Estimates for ideal, clean interfaces

| crystal | method | remark | result |
|---|---|---|---|
| cubic YPd3 (111) on top of tetragonal SnF4 (001) | surrogate r2SCAN+rVV10 | this method failed a lab check: work of separation | work per unit area to separate the interface into two free surfaces 0.95 J/m2 |
| cubic InSb (110) on top of tetragonal SmSF (001) | surrogate r2SCAN+rVV10 | - | work per unit area to separate the interface into two free surfaces 0.34 J/m2 |
| delafossite PtCoO2 (0001) on top of cubic HfRu (100) | surrogate r2SCAN+rVV10 | - | work per unit area to separate the interface into two free surfaces 7.06 J/m2 |
| P-6m2 WC(11-20) on Pnma Ni2Si(001) | surrogate r2SCAN+rVV10 | - | work per unit area to separate the interface into two free surfaces 5.07 J/m2 |
| Pm-3m ScPt(110) on P63/mcm Hf5Si3(10-10) | surrogate r2SCAN+rVV10 | - | work per unit area to separate the interface into two free surfaces 3.57 J/m2 |
| fcc Rh (110) on top of tetragonal Zr3Si (100) | surrogate r2SCAN+rVV10 | - | work per unit area to separate the interface into two free surfaces 5.79 J/m2 |
| VSi2 (0001) covered by Cr (110) | surrogate r2SCAN+rVV10 | this method has passed no lab check, and failed one on pairs that react | reversible work per unit area to separate the interface into two free surfaces 4.71 J/m2 |
| P-6m2 WN(0001) on F-43m LiAlGe(110) | surrogate r2SCAN+rVV10 | this method failed a lab check: work of separation | work per unit area to separate the interface into two free surfaces 3.44 J/m2 |